{"compound": "amorphous ZrO₂ with an AlFe metal gate", "method": "ML-DFT-r2SCAN", "remark": "a learned potential made the glass; this method failed a lab check", "Φm,eff [eV]": 3.68}
{"compound": "amorphous ZrO₂ with a largely disordered Al metal gate", "method": "ML-DFT-r2SCAN", "remark": "a learned potential made the glass; this method failed a lab check", "Φm,eff [eV]": 3.63}
{"compound": "amorphous HfO₂ with a crystalline Hf₃TaN₄ metal gate, interfacial oxygen 2 nm⁻²", "method": "ML-DFT-r2SCAN", "remark": "a learned potential made the glass; this method failed a lab check", "Φm,eff [eV]": 3.72}
{"compound": "amorphous Al₂O₃ with an Os₃Zr metal gate", "method": "ML-DFT-r2SCAN", "remark": "a learned potential made the glass; this method failed a lab check", "Φm,eff [eV]": 4.07}
{"compound": "amorphous Al₂O₃ with a crystalline AuRu metal gate", "method": "ML-DFT-r2SCAN", "remark": "a learned potential made the glass; this method failed a lab check", "Φm,eff [eV]": 5.09}
{"compound": "crystalline Tc3Cr on amorphous HfO2", "method": "ML-DFT-r2SCAN", "remark": "a learned potential made the glass; this method failed a lab check", "Φm,eff [eV]": 4.20}
{"compound": "amorphous ZrO₂ with a crystalline Hf₃Ti metal gate", "method": "ML-DFT-r2SCAN", "remark": "a learned potential made the glass; this method failed a lab check", "Φm,eff [eV]": 3.57}
{"compound": "amorphous ZrO₂ with a crystalline MoTaN₂ metal gate, interfacial oxygen 2 nm⁻²", "method": "ML-DFT-r2SCAN", "remark": "a learned potential made the glass; this method failed a lab check", "Φm,eff [eV]": 3.98}
{"compound": "amorphous ZrO₂ with a largely disordered Au₃Lu metal gate, interfacial oxygen 7 nm⁻²", "method": "ML-DFT-r2SCAN", "remark": "a learned potential made the glass; this method failed a lab check", "Φm,eff [eV]": 4.80}
{"compound": "amorphous Al₂O₃ with an AlSr metal gate", "method": "ML-DFT-r2SCAN", "remark": "a learned potential made the glass; this method failed a lab check", "Φm,eff [eV]": 3.27}
{"compound": "crystalline OsZrC2 on amorphous ZrO2", "method": "ML-DFT-r2SCAN", "remark": "a learned potential made the glass; this method failed a lab check", "Φm,eff [eV]": 4.17}
{"compound": "amorphous Al₂O₃ with a SnOs metal gate", "method": "ML-DFT-r2SCAN", "remark": "a learned potential made the glass; this method failed a lab check", "Φm,eff [eV]": 4.37}
{"compound": "amorphous Al₂O₃ with a crystalline Nb₃ScC₄ metal gate, interfacial oxygen 7 nm⁻²", "method": "ML-DFT-r2SCAN", "remark": "a learned potential made the glass; this method failed a lab check", "Φm,eff [eV]": 4.34}
{"compound": "Hf3V on amorphous HfO2", "method": "ML-DFT-r2SCAN", "remark": "a learned potential made the glass; this method failed a lab check", "Φm,eff [eV]": 3.53}
{"compound": "amorphous HfO₂ with a SiPt metal gate", "method": "ML-DFT-r2SCAN", "remark": "a learned potential made the glass; this method failed a lab check", "Φm,eff [eV]": 4.12}
{"compound": "amorphous HfO₂ with a Hf₃Be metal gate", "method": "ML-DFT-r2SCAN", "remark": "a learned potential made the glass; this method failed a lab check", "Φm,eff [eV]": 3.50}
{"compound": "Re3Pb on amorphous HfSiO4", "method": "ML-DFT-r2SCAN", "remark": "a learned potential made the glass; this method failed a lab check", "Φm,eff [eV]": 4.55}
{"compound": "crystalline WZr on amorphous HfSiO4", "method": "ML-DFT-r2SCAN", "remark": "a learned potential made the glass; this method failed a lab check", "Φm,eff [eV]": 3.97}
{"compound": "NiSi on amorphous HfSiO4", "method": "ML-DFT-r2SCAN", "remark": "a learned potential made the glass; this method failed a lab check", "Φm,eff [eV]": 4.47}
{"compound": "amorphous ZrO₂ with a crystalline PdZn metal gate, interfacial oxygen 4.5 nm⁻²", "method": "ML-DFT-r2SCAN", "remark": "a learned potential made the glass; this method failed a lab check", "Φm,eff [eV]": 5.15}
{"compound": "amorphous HfSiO₄ with a largely disordered Hf₃Ru metal gate", "method": "ML-DFT-r2SCAN", "remark": "a learned potential made the glass; this method failed a lab check", "Φm,eff [eV]": 3.91}
{"compound": "amorphous ZrO₂ with a crystalline HfTi metal gate, interfacial oxygen 4.5 nm⁻²", "method": "ML-DFT-r2SCAN", "remark": "a learned potential made the glass; this method failed a lab check", "Φm,eff [eV]": 3.49}
{"compound": "amorphous Al₂O₃ with a crystalline Hf₃TaN₄ metal gate", "method": "ML-DFT-r2SCAN", "remark": "a learned potential made the glass; this method failed a lab check", "Φm,eff [eV]": 4.93}
{"compound": "crystalline Nb3MoC4 on amorphous Al2O3 with 4.5 O/nm² between them", "method": "ML-DFT-r2SCAN", "remark": "a learned potential made the glass; this method failed a lab check", "Φm,eff [eV]": 4.31}
{"compound": "amorphous HfSiO₄ with a crystalline Ag₃Sc metal gate", "method": "ML-DFT-r2SCAN", "remark": "a learned potential made the glass; this method failed a lab check", "Φm,eff [eV]": 3.93}
{"compound": "amorphous HfSiO₄ with a Ni₃Ru metal gate", "method": "ML-DFT-r2SCAN", "remark": "a learned potential made the glass; this method failed a lab check", "Φm,eff [eV]": 4.56}
{"compound": "amorphous HfO₂ with a largely disordered Ni₃Pb metal gate", "method": "ML-DFT-r2SCAN", "remark": "a learned potential made the glass; this method failed a lab check", "Φm,eff [eV]": 4.23}
{"compound": "crystalline Zr3TiN4 on amorphous Al2O3", "method": "ML-DFT-r2SCAN", "remark": "a learned potential made the glass; this method failed a lab check", "Φm,eff [eV]": 3.13}
{"compound": "Sr3Nb on amorphous Al2O3", "method": "ML-DFT-r2SCAN", "remark": "a learned potential made the glass; this method failed a lab check", "Φm,eff [eV]": 3.28}
{"compound": "amorphous Al₂O₃ with a Ca₃Zn metal gate, interfacial oxygen 2 nm⁻²", "method": "ML-DFT-r2SCAN", "remark": "a learned potential made the glass; this method failed a lab check", "Φm,eff [eV]": 3.23}
{"compound": "amorphous HfO₂ with a crystalline AuTc metal gate", "method": "ML-DFT-r2SCAN", "remark": "a learned potential made the glass; this method failed a lab check", "Φm,eff [eV]": 4.60}
{"compound": "Nb3Ti on amorphous Al2O3 with 7 O/nm² between them", "method": "ML-DFT-r2SCAN", "remark": "a learned potential made the glass; this method failed a lab check", "Φm,eff [eV]": 4.13}